Estimates for ideal, clean interfaces

Formula; Method; Remark; Ideal work of separation [J/m²]
film of PtIn2(111) [Fm-3m] on GaAs(110) [F-43m]; ML-predicted r²SCAN+rVV10; this method failed a lab check: work of separation; 0.88
film of Cu(100) [Fm-3m] on SrH2(100) [Pnma]; ML-predicted r²SCAN+rVV10; this method failed a lab check: work of separation; 1.51